Approximate values from a learned model for real and hypothetical materials (not simulated directly)

With an ML model of a dielectric-dependent hybrid with spin–orbit coupling, we obtain for Ba0.5Ca0.5SnO3/Ba0.5Pb0.5SnO3 on LSAT(001) (remark: this method failed a lab check) an electron barrier from the first layer into the second of -0.5 eV.

With an ML model of a dielectric-dependent hybrid with spin–orbit coupling, we obtain for the β-Al₀.₇₅Ga₁.₂₅O₃–β-Al₀.₅In₀.₂₅Ga₁.₂₅O₃ heterointerface on β-Ga₂O₃(2̄01) (remark: this method failed a lab check) an electron barrier from the first layer into the second of -0.3 eV.

With an ML model of a dielectric-dependent hybrid with spin–orbit coupling, we obtain for the β-Al₁.₅Ga₀.₅O₃–β-AlGaO₃ heterointerface on β-Ga₂O₃(001) (remark: this method failed a lab check) an electron barrier from the first layer into the second of -0.4 eV.

Calculations on the Ba₀.₅Pb₀.₅TiO₃–La₀.₅Y₀.₅ScO₃ heterointerface on SrTiO₃(001) with an ML model of a dielectric-dependent hybrid with spin–orbit coupling (remark: this method failed a lab check) yield an electron barrier from the first layer into the second of 2.9 eV.

With an ML model of a dielectric-dependent hybrid with spin–orbit coupling, we obtain for β-Al0.5In0.5GaO3/β-Al0.25Ga1.75O3 on β-Al2O3(−201) (remark: this method failed a lab check) an electron barrier from the first layer into the second of 0.2 eV.

With an ML model of a dielectric-dependent hybrid with spin–orbit coupling, we obtain for the β-AlGaO₃–β-Ga₂O₃ heterointerface on β-In₀.₂₅Ga₁.₇₅O₃(001) (remark: this method failed a lab check) an electron barrier from the first layer into the second of -0.9 eV.

Calculations on the NaTa₀.₇₅Sb₀.₂₅O₃–KTa₀.₇₅Sb₀.₂₅O₃ heterointerface on LaYO₃(001) with an ML model of a dielectric-dependent hybrid with spin–orbit coupling (remark: this method failed a lab check) yield an electron barrier from the first layer into the second of -0.2 eV.

With an ML model of a dielectric-dependent hybrid with spin–orbit coupling, we obtain for the LaAlO₃–LaSc₀.₇₅Lu₀.₂₅O₃ heterointerface on NaSbO₃(001) (remark: this method failed a lab check) an electron barrier from the first layer into the second of 0.8 eV.

With an ML model of a dielectric-dependent hybrid with spin–orbit coupling, we obtain for the β-Sc₁.₂₅Ga₀.₇₅O₃–β-AlGaO₃ heterointerface on β-Ga₂O₃(2̄01) (remark: this method failed a lab check) an electron barrier from the first layer into the second of -0.4 eV.

With an ML model of a dielectric-dependent hybrid with spin–orbit coupling, we obtain for the β-Al₀.₇₅Ga₁.₂₅O₃–β-Al₀.₂₅In₀.₂₅Ga₁.₅O₃ heterointerface on β-AlGaO₃(010) (remark: this method failed a lab check) an electron barrier from the first layer into the second of -0.9 eV.

With an ML model of a dielectric-dependent hybrid with spin–orbit coupling, we obtain for the β-Al₁.₅Ga₀.₅O₃–β-AlGaO₃ heterointerface on β-Al₀.₇₅Ga₁.₂₅O₃(2̄01) (remark: this method failed a lab check) an electron barrier from the first layer into the second of -0.4 eV.

With an ML model of a dielectric-dependent hybrid with spin–orbit coupling, we obtain for the La₀.₅Bi₀.₅AlO₃–KNbO₃ heterointerface on LaScO₃(001) (remark: this method failed a lab check) an electron barrier from the first layer into the second of -1.3 eV.

Calculations on CaHf0.25Ti0.75O3/AgNbO3 on PrScO3(001) with an ML model of a dielectric-dependent hybrid with spin–orbit coupling (remark: this method failed a lab check) yield an electron barrier from the first layer into the second of -0.8 eV.

Calculations on the β-Al₀.₇₅Ga₁.₂₅O₃–β-AlIn₀.₅Ga₀.₅O₃ heterointerface on β-Ga₂O₃(010) with an ML model of a dielectric-dependent hybrid with spin–orbit coupling (remark: this method failed a lab check) yield an electron barrier from the first layer into the second of -0.7 eV.

With an ML model of a dielectric-dependent hybrid with spin–orbit coupling, we obtain for the BaTiO₃–PbSnO₃ heterointerface on LaInO₃(001) (remark: this method failed a lab check) an electron barrier from the first layer into the second of 0.2 eV.

With an ML model of a dielectric-dependent hybrid with spin–orbit coupling, we obtain for the AgNbO₃–KNbO₃ heterointerface on LaScO₃(001) (remark: this method failed a lab check) an electron barrier from the first layer into the second of 0.0 eV.

With an ML model of a dielectric-dependent hybrid with spin–orbit coupling, we obtain for the NaTaO₃–SrZrO₃ heterointerface on SrZrO₃(001) (remark: this method failed a lab check) an electron barrier from the first layer into the second of 1.6 eV.

Calculations on the β-Al₁.₅Ga₀.₅O₃–β-In₀.₂₅Ga₁.₇₅O₃ heterointerface on β-Al₀.₂₅In₀.₅Ga₁.₂₅O₃(001) with an ML model of a dielectric-dependent hybrid with spin–orbit coupling (remark: this method failed a lab check) yield an electron barrier from the first layer into the second of -1.3 eV.

With an ML model of a dielectric-dependent hybrid with spin–orbit coupling, we obtain for the Ba₀.₅Pb₀.₅TiO₃–CaSnO₃ heterointerface on AgTaO₃(001) (remark: this method failed a lab check) an electron barrier from the first layer into the second of 0.8 eV.

With an ML model of a dielectric-dependent hybrid with spin–orbit coupling, we obtain for the β-Al₀.₅In₀.₅GaO₃–β-AlIn₀.₂₅Ga₀.₇₅O₃ heterointerface on β-Al₁.₂₅In₀.₅Ga₀.₂₅O₃(010) (remark: this method failed a lab check) an electron barrier from the first layer into the second of 0.7 eV.

With an ML model of a dielectric-dependent hybrid with spin–orbit coupling, we obtain for β-Al1.5In0.5O3/β-Al0.25In0.25Ga1.5O3 on β-In1.25Ga0.75O3(010) (remark: this method failed a lab check) an electron barrier from the first layer into the second of -0.8 eV.

Calculations on the LaGa₀.₇₅Sc₀.₂₅O₃–LaScO₃ heterointerface on NdScO₃(001) with an ML model of a dielectric-dependent hybrid with spin–orbit coupling (remark: this method failed a lab check) yield an electron barrier from the first layer into the second of -0.1 eV.

With an ML model of a dielectric-dependent hybrid with spin–orbit coupling, we obtain for the Ba₀.₅Pb₀.₅Hf₀.₇₅Ti₀.₂₅O₃–LaSc₀.₅In₀.₅O₃ heterointerface on Ba₀.₅Sr₀.₅ZrO₃(001) (remark: this method failed a lab check) an electron barrier from the first layer into the second of 2.0 eV.

Calculations on the AgTaO₃–Sr₀.₅Ca₀.₅Hf₀.₅Sn₀.₅O₃ heterointerface on Sr₀.₅Ca₀.₅TiO₃(001) with an ML model of a dielectric-dependent hybrid with spin–orbit coupling (remark: this method failed a lab check) yield an electron barrier from the first layer into the second of 2.5 eV.

With an ML model of a dielectric-dependent hybrid with spin–orbit coupling, we obtain for the Ba₀.₅Ca₀.₅Hf₀.₂₅Sn₀.₇₅O₃–PbZr₀.₅Ti₀.₅O₃ heterointerface on LaAlO₃(001) (remark: this method failed a lab check) an electron barrier from the first layer into the second of -0.7 eV.

Calculations on the PbTiO₃–La₀.₅Y₀.₅ScO₃ heterointerface on LaSc₀.₇₅In₀.₂₅O₃(001) with an ML model of a dielectric-dependent hybrid with spin–orbit coupling (remark: this method failed a lab check) yield an electron barrier from the first layer into the second of 2.8 eV.

Calculations on LaGa0.75Sc0.25O3/SrHfO3 on AgNbO3(001) with an ML model of a dielectric-dependent hybrid with spin–orbit coupling (remark: this method failed a lab check) yield an electron barrier from the first layer into the second of -0.5 eV.

Calculations on the β-Al₁.₂₅Ga₀.₇₅O₃–β-Al₀.₂₅In₀.₅Ga₁.₂₅O₃ heterointerface on β-Al₀.₇₅Ga₁.₂₅O₃(2̄01) with an ML model of a dielectric-dependent hybrid with spin–orbit coupling (remark: this method failed a lab check) yield an electron barrier from the first layer into the second of -1.2 eV.

With an ML model of a dielectric-dependent hybrid with spin–orbit coupling, we obtain for the BiSc₀.₅In₀.₅O₃–K₀.₅Ag₀.₅Ta₀.₂₅Nb₀.₇₅O₃ heterointerface on KTa₀.₂₅Sb₀.₇₅O₃(001) (remark: this method failed a lab check) an electron barrier from the first layer into the second of -1.3 eV.

With an ML model of a dielectric-dependent hybrid with spin–orbit coupling, we obtain for La0.5Bi0.5ScO3/Ba0.5Sr0.5TiO3 on Ba0.5Pb0.5TiO3(001) (remark: this method failed a lab check) an electron barrier from the first layer into the second of -1.2 eV.

With an ML model of a dielectric-dependent hybrid with spin–orbit coupling, we obtain for the KNbO₃–KSbO₃ heterointerface on SrTiO₃(001) (remark: this method failed a lab check) an electron barrier from the first layer into the second of -1.8 eV.

Calculations on the Ba₀.₅Sr₀.₅HfO₃–Sr₀.₅Ca₀.₅Zr₀.₅Hf₀.₅O₃ heterointerface on BaZr₀.₅Ti₀.₅O₃(001) with an ML model of a dielectric-dependent hybrid with spin–orbit coupling (remark: this method failed a lab check) yield an electron barrier from the first layer into the second of 0.2 eV.